Machine-learning estimates (not calculations)

1. 6H-perovskite Ba<sub>3</sub>YRu<sub>2</sub>O<sub>9</sub>: ML-DFT (r2SCAN) electron effective mass m<sub>n</sub>* (density of states) 7.6 m_0
2. La<sub>8</sub>Cu<sub>7</sub>O<sub>19</sub> [C2/c, monoclinic]: ML-DFT (r2SCAN) electron effective mass m<sub>n</sub>* (density of states) 4.6 m_0
3. FrNa<sub>2</sub>Sr<sub>2</sub>Ta<sub>2</sub>F<sub>17</sub> [P2/c, monoclinic]: ML-DFT (r2SCAN) electron effective mass m<sub>n</sub>* (density of states) 18.8 m_0
4. ordered Rb<sub>0.5</sub>Na<sub>0.5</sub>NO<sub>3</sub> [C2/c, monoclinic]: ML-DFT (r2SCAN) electron effective mass m<sub>n</sub>* (density of states) 3.9 m_0
5. CsTlNa<sub>2</sub>S<sub>2</sub> [P4mm, tetragonal]: ML-r²SCAN+rVV10 electron effective mass m<sub>n</sub>* (density of states) 1.00 m_0
6. CaGaTlS4 [P4/nbm]: ML-r²SCAN+rVV10 electron effective mass m<sub>n</sub>* (density of states) 0.36 m_0
7. NaMg<sub>2</sub>ReO<sub>6</sub> [P-1, triclinic]: ML-DFT (r2SCAN) electron effective mass m<sub>n</sub>* (density of states) 5.0 m_0
8. Cs<sub>2</sub>CaP<sub>2</sub>O<sub>6</sub> [R-3m, rhombohedral]: ML-DFT (r2SCAN) electron effective mass m<sub>n</sub>* (density of states) 0.85 m_0
9. CuAlW<sub>2</sub>O<sub>8</sub> [P2/c, monoclinic]: ML-DFT (r2SCAN) electron effective mass m<sub>n</sub>* (density of states) 4.8 m_0
10. strontium nickel niobate [P-3m1, trigonal]: ML-r²SCAN+U electron effective mass m<sub>n</sub>* (density of states) 1.62 m_0
11. La(OH)O [P2<sub>1</sub>/m, monoclinic]: ML-DFT (r2SCAN) electron effective mass m<sub>n</sub>* (density of states) 0.88 m_0
12. LiV4OF11 [P2/c]: ML-r²SCAN+U electron effective mass m<sub>n</sub>* (density of states) 14.0 m_0
13. K<sub>6</sub>BaSr<sub>2</sub>C<sub>6</sub>O<sub>18</sub> [R3m, rhombohedral]: ML-r²SCAN+rVV10 electron effective mass m<sub>n</sub>* (density of states) 0.71 m_0
14. Ge12H19NCoSi [P-1]: ML-r²SCAN+rVV10 electron effective mass m<sub>n</sub>* (density of states) 2.49 m_0
15. Al3CuSnPbSe2S5 [Cmcm]: ML-DFT (r2SCAN) electron effective mass m<sub>n</sub>* (density of states) 1.34 m_0
16. TlTmTe<sub>2</sub> [Pnn2, orthorhombic]: ML-r²SCAN+rVV10 electron effective mass m<sub>n</sub>* (density of states) 1.54 m_0
17. gadolinium zirconate [P-1, triclinic]: ML-DFT (r2SCAN) electron effective mass m<sub>n</sub>* (density of states) 3.1 m_0
18. ordered Sr<sub>0.25</sub>Ca<sub>0.75</sub>TeO<sub>4</sub> [R-3m, rhombohedral]: ML-DFT (r2SCAN) electron effective mass m<sub>n</sub>* (density of states) 0.50 m_0
19. Sr<sub>3</sub>AlB<sub>2</sub>SbS<sub>9</sub> [P2<sub>1</sub>, monoclinic]: ML-r²SCAN+rVV10 electron effective mass m<sub>n</sub>* (density of states) 2.25 m_0
20. K<sub>2</sub>ZnI<sub>2</sub>F<sub>2</sub> [I4/mmm, tetragonal]: ML-r²SCAN+rVV10 electron effective mass m<sub>n</sub>* (density of states) 0.39 m_0
21. cubic AgF<sub>6</sub>Fr<sub>2</sub>Ga [Fm-3m, cubic]: ML-DFT (r2SCAN) electron effective mass m<sub>n</sub>* (density of states) 0.40 m_0
22. As<sub>2</sub>SnO<sub>4</sub> [P2<sub>1</sub>/c, monoclinic]: ML-r²SCAN+rVV10 electron effective mass m<sub>n</sub>* (density of states) 1.74 m_0
23. YIn2S4 [P4/nnc]: ML-r²SCAN+rVV10 electron effective mass m<sub>n</sub>* (density of states) 0.98 m_0
24. RbVI<sub>3</sub> [P6<sub>3</sub>cm, hexagonal]: ML-r²SCAN+U electron effective mass m<sub>n</sub>* (density of states) 13.1 m_0